Estimates, from a fitted model

For each compound: ML-estimated formation enthalpy [eV per atom]; ML-estimated volume modulus [GPa]
VZr2 | -0.04, 95
In2Se2.78Te0.22 | -0.61, 29.5
HfF2 | -3.06, 101
PrRh2Si | -0.97, 129
MnCu6As6O23 | -1.28, 68
Pr2MgO4 | -3.51, 135
Li2Pb | -0.36, 27.9
Ge3O8 | -1.27, 43.3
P-3c1 DyH3 | -0.63, 87
Ca2Ti12Fe6N5 | -0.84, 158
In0.76Ge0.24 | -0.03, 45.8
Pbca Ge2Au | 0.00, 90
TaPd | -0.34, 210
BaHfF6 | -4.14, 50
Hf0.32Zr0.68O2 | -3.83, 178
CsF0.95Ba0.05 | -2.84, 23.2